# ML estimates for known or invented materials (not simulated directly)

| Compound | Symmetry | Method | Result |
|---|---|---|---|
| Cs4PrDy2BiSeS7 | R3m | ML-HSE06 hybrid DFT | clamped-ion dielectric permittivity ε(∞) 5.13 |
| SnTe<sub>2</sub>Se<sub>3</sub>S<sub>3</sub> | P2<sub>1</sub> | ML-r2SCAN and r2SCAN+rVV10 | clamped-ion dielectric permittivity ε(∞) 9.6 |
| rubidium germanium tribromide | Pna2<sub>1</sub> | ML-HSE06 hybrid DFT | clamped-ion dielectric permittivity ε(∞) 3.87 |
| cubic aluminium antimonide | - | ML-HSE06+D3 | clamped-ion dielectric permittivity ε(∞) 9.9 |
| CaYTe<sub>2</sub>HS | Pmmn | ML-r2SCAN and r2SCAN+rVV10 | clamped-ion dielectric permittivity ε(∞) 7.25 |
| KGaCl<sub>3</sub> | Pnma | ML-r2SCAN meta-GGA | clamped-ion dielectric permittivity ε(∞) 2.75 |
| Mg<sub>4</sub>Be<sub>2</sub>Ni<sub>6</sub>Te<sub>3</sub>Se<sub>9</sub> | I-42m | ML-r2SCAN meta-GGA | r2SCAN high-frequency relative permittivity 8.8 |
| Cd2ScTaTe6 | P21/c | ML-r2SCAN meta-GGA | r2SCAN high-frequency relative permittivity 14.6 |
| LiLa<sub>4</sub>AuO<sub>8</sub> | Cmmm | ML-HSE06 hybrid DFT | clamped-ion dielectric permittivity ε(∞) 4.36 |
| NH4F·NH3 | No. 29 | ML-HSE06 hybrid DFT | clamped-ion dielectric permittivity ε(∞) 2.09 |
| Ag3ThF7 | Cm | ML-HSE06 hybrid DFT | clamped-ion dielectric permittivity ε(∞) 2.73 |
| ZrZn<sub>7</sub>Cr<sub>3</sub>F<sub>24</sub> | P-1 | ML-HSE06 hybrid DFT | clamped-ion dielectric permittivity ε(∞) 2.29 |
| Sr(IO<sub>3</sub>)<sub>2</sub>·H<sub>2</sub>O | P2<sub>1</sub>/c | ML-HSE06 hybrid DFT | clamped-ion dielectric permittivity ε(∞) 3.16 |
| Re<sub>5</sub>Te<sub>3</sub>Ir<sub>2</sub>O<sub>20</sub> | I4<sub>1</sub>/amd | ML-r2SCAN meta-GGA | r2SCAN high-frequency relative permittivity 10.0 |
| O<sub>2</sub>HgI<sub>4</sub> | I-42m | ML-HSE06 hybrid DFT | clamped-ion dielectric permittivity ε(∞) 5.34 |
| Ba26TmO26N | P-1 | ML-HSE06 hybrid DFT | clamped-ion dielectric permittivity ε(∞) 3.81 |